Task: estimate the ML-r2SCAN result for neutral V_O in Ba2Mn(SO3)4 [P2_1/c, No. 14] (O-rich).
Answer: change in total magnetic moment -0.01 Bohr magnetons

Task: estimate the ML-r2SCAN result for PrAl3B4S6O6 [P1, No. 1].
Answer: longitudinal g_max 91 mV m/N

Q: What does ML-r2SCAN give for V2Zn3Pt3 [P-6m2, No. 187]?
A: The lowest of the three principal unscreened plasma energies is 2.63 eV.

Q: What does ML-r2SCAN+rVV10 give for In2BiS [R-3m, No. 166]?
A: The interband contribution to ε_2 at 1 eV is 14.3.

Task: estimate the ML-r2SCAN result for Ca2SiO4 [I4/mmm].
Answer: magnetization M 0.000 μB/atom

Task: estimate the ML-r2SCAN shifted to the HSE06 gap+SOC result for Ba4I2BrClF4 [P4mm, No. 99].
Answer: refractive index at a wavelength of 589 nm 1.85

Task: estimate the ML-r2SCAN result for Th3U3Ge7Pt5 [C2/m, No. 12].
Answer: interband contribution to ε_2 at 5 eV 10.6

Q: What does ML-r2SCAN give for Mg9V2Al3Si7 [P-6]?
A: The lowest of the three principal unscreened plasma energies is 1.21 eV.

Task: estimate the ML-r2SCAN result for CaNiIrP2 [Imma].
Answer: elastic stiffness constant C44 78.5 GPa

Task: estimate the ML-r2SCAN result for Y3Mg2AsPt2Ga [Amm2, No. 38].
Answer: unscreened Drude plasma frequency ħω_p 3.24 eV

Task: estimate the ML-r2SCAN result for ScGa11Si [C2/m, No. 12].
Answer: total DOS at the Fermi energy 0.353 per eV per atom

Q: What does ML-r2SCAN+rVV10 give for a tetragonal Ba2ZnN2(001)/rhombohedral CdCN2(01-12) stack?
A: The shortest nearest-neighbor distance across the interface is 2.46 Å.